Approximate values from a learned model for real and hypothetical materials (not calculations):

We ran an ML model of a dielectric-dependent hybrid+SOC on PbHf0.75Sn0.25O3/KTaO3 on CaZrO3(001) (remark: this method failed a lab check) and found that its electron barrier from the first layer into the second is -0.22 eV.
When Ti3MoC4 in R-3m is calculated with ML-PBEsol, the bulk modulus is 296 GPa.
We ran ML-r2SCAN with HSE06 band edges on Fe on Cd's site in CdS in R3m (remark: further charges may be stable) and found that its transition level above valence band (0/-1) is 2.69 eV.
We ran ML-r2SCAN on La2Ni5Cu5 in Pmmm and found that its plasma frequency is 3.45 eV.
We ran ML-r2SCAN+U+rVV10 on the (310) surface of K4PtO4 in C2/m and found that its ionization potential is 2.91 eV.
When amorphous Fe56B35Ta9 is calculated with ML-r2SCAN (remark: a learned potential made the glass), the formation energy is -0.06 eV/atom.
When the BaHf₀.₅Ti₀.₅O₃–LaGa₀.₅Sc₀.₅O₃ heterointerface, (001) orientation, at the in-plane lattice constant of LaGa₀.₅Y₀.₅O₃ is calculated with an ML model of a dielectric-dependent hybrid+SOC (remark: this method failed a lab check), the electron barrier from the first layer into the second is 2.26 eV.
When Ta-P-B-O-N glass (cation ratio Ta:P:B = 60:36:4, N/(N+O) = 0.16) is calculated with ML-r2SCAN with HSE06's shift (remark: a learned potential made the glass; this method failed a lab check), the predicted Tauc gap is 4.00 eV.
When the Au(111)/single-layer MoSSe (S side down) junction is calculated with ML-r2SCAN+rVV10 with HSE06 band edges (remark: this method failed a lab check), the electron barrier is 0.44 eV.
When AgAlTi₂O₆ in No. 71 is calculated with ML-HSE06 (remark: without LO-TO splitting), the top optical phonon is 870 cm⁻¹.
We ran ML-r2SCAN+U and HSE06 on TaSn2I2BrO4 in Aea2 and found that its static permittivity is 29.9.
When a (101̄1)-oriented Ta₂Cr₂C₃ surface in No. 166 is calculated with ML-r2SCAN, the surface energy is 2.22 J/m².
When RuPt₃Be₂ in No. 63 is calculated with ML-r2SCAN, the energy of formation is -0.47 eV per atom.
We ran ML-r2SCAN+rVV10 on a stack of two MnS monolayers (remark: this method failed a lab check) and found that its work of separation is 0.381 J/m².
We ran ML-r2SCAN+U on Np(HF₂)F₂ in No. 63 and found that its predicted band gap is 2.28 eV.
We ran ML-r2SCAN on the calcium–beryllium anti-site defect pair in Ca₁₂Be₁₇O₂₉ in No. 216 (charge: 0) and found that its energy to exchange two nearby atoms is 2.30 eV.
We ran ML-r2SCAN+rVV10 with HSE06 band edges on F4̄3m GaAs(100)/P2₁/m V₂O₅(001) and found that its valence offset (film less substrate) is 2.42 eV.
When Cu₃Au(111) on a Ti-ended tetragonal perovskite-structured PbTiO₃(100) substrate is calculated with ML-r2SCAN+rVV10 with HSE06 band edges, the electron barrier is 0.89 eV.
When the SrGeO₃–BiGaO₃ heterointerface, (001) orientation, at the in-plane lattice constant of NdGaO₃ is calculated with an ML model of a dielectric-dependent hybrid+SOC (remark: this method failed a lab check), the electron barrier from the first layer into the second is 1.93 eV.
We ran ML-r2SCAN on Ce8ThC9 in I4/mmm and found that its shear modulus is 49.0 GPa.
We ran ML-r2SCAN on BaZnSi₂O₆ in No. 193 and found that its shear modulus is 44.6 GPa.
When the ZnTe(001)–SrGe interface is calculated with ML-r2SCAN with HSE06 band edges (remark: this method failed a lab check), the electron barrier is 0.63 eV.
We ran ML-r2SCAN+rVV10 on a (101̄)-oriented YAu₈In₂ surface in No. 12 and found that its surface energy is 1.07 J/m².
When the SrHfO₃–LaAl₀.₅Sc₀.₅O₃ heterointerface, (001) orientation, at the in-plane lattice constant of SrTiO₃ is calculated with an ML model of a dielectric-dependent hybrid+SOC (remark: this method failed a lab check), the electron barrier from the first layer into the second is 0.44 eV.